Surrogate-model predictions

Compound  Space group  System  Functional  Remark  Result
silicon  -  interstitial N atom and a single Na interstitial side by side  estimated HSE06  -  association energy for N_i(-1) + Na_i(+1) → N_i–Na_i(0) 1.2 eV
α-quartz SiO2  -  nitrogen at an oxygen site paired with interstitial copper  estimated HSE06  -  defect-pair binding energy for N_O(0) + Cu_i(+1) → N_O–Cu_i(+1) 1.33 eV
Si2N2O  Cmc21  substitutional Y on the Si site paired with a single Si vacancy at nearest-neighbour distance  surrogate HSE06  shallow levels aren't counted  transition level above valence band (0/-1) 2.35 eV
zinc-blende BN  -  Ca_B-Li_i pair  ML-estimated HSE06  -  charge-neutral pair binding energy 6.24 eV
InGaZnO4  P2/m  B on Ga's site next to W on In's site, an ordered alloy  estimated HSE06  -  binding energy of the +1 complex 0.08 eV
wurtzite GaN  P63mc  interstitial Li next to interstitial vanadium (V, which isn't a vacancy)  ML-predicted DFT-HSE06  shallow levels aren't counted  transition level above valence band (+3/+2) 1.59 eV
wurtzite AlN  -  nearest-neighbor pair of the N vacancy and C at an Al site  ML-HSE06  shallow levels aren't counted  ε(-3/-4) referenced to the valence band edge 5.56 eV
zinc-blende ZnSe  -  nearest-neighbour configuration of a single Re atom replacing Zn and one Cl atom in place of a host Se atom  ML-estimated HSE06  shallow levels aren't counted  position of the +1/0 level above the VBM 1.81 eV
theta-Al2O3  C2/m  substitutional W on the Al sublattice beside substitutional Ga on the Al sublattice  surrogate HSE06  -  defect-pair binding energy for Ga_Al(0) + W_Al(+2) → Ga_Al–W_Al(+2) -0.08 eV
rock-salt MgO  -  Ga_Mg substitutional defect immediately neighbouring substitutional Zn on the Mg site  estimated HSE06  -  E_B (neutral) 0.2 eV
β-Ga2O3  -  single Mo atom replacing Ga in the first coordination shell of Cl occupying one O site  ML-predicted HSE06  -  binding energy (positive if they attract) (Cl_O(+1) + Mo_Ga(0) → Cl_O–Mo_Ga(+1)) 0.02 eV
monoclinic HfO2  P21/c  B_Hf-Sr_Hf pair  ML-HSE06  -  energy lowering upon pairing, B_Hf(-1) + Sr_Hf(0) → B_Hf–Sr_Hf(-1) 2.15 eV
cuprite (Cu2O)  -  Br on O's site next to Mo on Cu's site  ML-HSE06  -  complex binding energy, Br_O(0) + Mo_Cu(+1) → Br_O–Mo_Cu(+1) 0.26 eV
bulk 2H-MoS2  -  H_int with charge -1  estimated r2SCAN  -  hopping barrier for long-range diffusion 0.77 eV
CdTe  -  interstitial Nb atom in charge state 0, zinc-blende  ML-predicted r2SCAN  -  migration barrier 0.92 eV
monoclinic ZrO2  -  substitutional cadmium on the zirconium sublattice next to phosphorus replacing an oxygen atom  ML-estimated HSE06  -  binding energy (positive if they attract) (Cd_Zr(-2) + P_O(+3) → Cd_Zr–P_O(+1)) 2.53 eV